amorphous aluminum silicon titanium oxide (Si/(Al+Si+Ti) = 0.35, Ti/(Al+Si+Ti) = 0.14) by ML-r²SCAN+rVV10 (remark: a learned potential made the glass) -> mass per unit volume 2.87 g/cm^3
amorphous S72Pb28 oxide by ML-r²SCAN+rVV10 (remark: a learned potential made the glass) -> mass per unit volume 4.38 g/cm^3
amorphous germanium zinc oxide (Zn/(Ge+Zn) = 0.15) by ML-r²SCAN+rVV10 (remark: a learned potential made the glass) -> mass per unit volume 3.95 g/cm^3
a-Ge–Sb–P–Se (10 at.% Ge, 11 at.% Sb, 41 at.% P and 38 at.% Se) by ML-r²SCAN+rVV10 (remark: a learned potential made the glass) -> mass per unit volume 4.02 g/cm^3
amorphous N57Ni30C13 by ML-DFT-r2SCAN (remark: a learned potential made the glass) -> mass per unit volume 4.62 g/cm^3
a-Ba-Mg-O (cation ratio Ba:Mg = 91:9) by ML-r²SCAN+rVV10 (remark: a learned potential made the glass) -> mass per unit volume 5.41 g/cm^3
amorphous boron tungsten zirconium oxide (W/(B+W+Zr) = 0.37, Zr/(B+W+Zr) = 0.11) by ML-r²SCAN+rVV10 (remark: a learned potential made the glass) -> mass per unit volume 4.08 g/cm^3
a-SiYLaON (28.8 at.% Si, 5.8 at.% Y, 4.3 at.% La, 37.9 at.% O and 23.2 at.% N) by ML-r²SCAN+rVV10 (remark: a learned potential made the glass) -> mass per unit volume 3.65 g/cm^3
a-Mo–Zr–Te–S (29 at.% Mo, 9 at.% Zr, 43 at.% Te and 19 at.% S) by ML-r²SCAN+rVV10 (remark: a learned potential made the glass) -> mass per unit volume 5.76 g/cm^3
amorphous Sb51Se31Te18 by ML-r²SCAN+rVV10 (remark: a learned potential made the glass) -> mass per unit volume 5.65 g/cm^3
amorphous strontium aluminum indium oxide (Al/(Sr+Al+In) = 0.29, In/(Sr+Al+In) = 0.27) by ML-r²SCAN+rVV10 (remark: a learned potential made the glass) -> mass per unit volume 4.72 g/cm^3
amorphous magnesium silicon titanium oxide (Si/(Mg+Si+Ti) = 0.34, Ti/(Mg+Si+Ti) = 0.31) by ML-r²SCAN+rVV10 (remark: a learned potential made the glass) -> mass per unit volume 3.11 g/cm^3
amorphous tin boron zinc oxide (B/(Sn+B+Zn) = 0.23, Zn/(Sn+B+Zn) = 0.16) by ML-r²SCAN+rVV10 (remark: a learned potential made the glass) -> mass per unit volume 5.73 g/cm^3
amorphous zirconium hafnium bismuth oxide (Zr/(Zr+Hf+Bi) = 0.35, Bi/(Zr+Hf+Bi) = 0.29) by ML-r²SCAN+rVV10 (remark: a learned potential made the glass) -> mass per unit volume 7.86 g/cm^3
amorphous Mo–B–P alloy (89 at.% Mo, 9 at.% B and 2 at.% P) by ML-DFT-r2SCAN (remark: a learned potential made the glass) -> mass per unit volume 9.57 g/cm^3
amorphous silicon magnesium zirconium oxide (Mg/(Si+Mg+Zr) = 0.18, Zr/(Si+Mg+Zr) = 0.11) by ML-r²SCAN+rVV10 (remark: a learned potential made the glass) -> mass per unit volume 2.73 g/cm^3
amorphous phosphorus tungsten zinc oxide (W/(P+W+Zn) = 0.22, Zn/(P+W+Zn) = 0.03) by ML-r²SCAN+rVV10 (remark: a learned potential made the glass) -> mass per unit volume 3.53 g/cm^3
a-MgTaON (26.7 at.% Mg, 13.7 at.% Ta, 56.6 at.% O and 3 at.% N) by ML-r²SCAN+rVV10 (remark: a learned potential made the glass) -> mass per unit volume 5.71 g/cm^3
amorphous Ta65Ba16Si11La8 oxynitride with 50% N by ML-r²SCAN+rVV10 (remark: a learned potential made the glass) -> mass per unit volume 7.55 g/cm^3
amorphous Ca44In35Sn13Al8 oxide by ML-r²SCAN+rVV10 (remark: a learned potential made the glass) -> mass per unit volume 4.94 g/cm^3
amorphous silicon aluminum strontium oxide (Al/(Si+Al+Sr) = 0.37, Sr/(Si+Al+Sr) = 0.14) by ML-r²SCAN+rVV10 (remark: a learned potential made the glass) -> mass per unit volume 2.82 g/cm^3
amorphous titanium niobium bismuth oxide (Nb/(Ti+Nb+Bi) = 0.29, Bi/(Ti+Nb+Bi) = 0.11) by ML-r²SCAN+rVV10 (remark: a learned potential made the glass) -> mass per unit volume 4.79 g/cm^3
a-HfBON (34.2 at.% Hf, 8 at.% B, 12.1 at.% O and 45.6 at.% N) by ML-r²SCAN+rVV10 (remark: a learned potential made the glass) -> mass per unit volume 9.31 g/cm^3
amorphous Ge33Sb8S59 by ML-r²SCAN+rVV10 (remark: a learned potential made the glass) -> mass per unit volume 3.36 g/cm^3